Fe4CaO7 (space group C2/c, monoclinic), single Fe ↔ Ca site swap, charge: 0
functional: ML-r²SCAN
antisite pair formation energy (nearby sites): 2.52 eV

Mg2SiS4 (space group Pnma, orthorhombic), Co_{Mg} defect
functional: ML-HSE06
remark: further charges may be stable
(0/1-) thermodynamic transition level above the valence band edge: 3.09 eV

Bi3Mg4Na (space group R-3m, rhombohedral)
functional: ML-r2SCAN+rVV10
mh: 0.39 mₑ

Bi3Mg3La (space group R-3, rhombohedral), Ni_{Mg} defect
functional: ML-r2SCAN+rVV10 with HSE06 band edges
remark: further charges may be stable
(0/1-) thermodynamic transition level above the valence band edge: 0.30 eV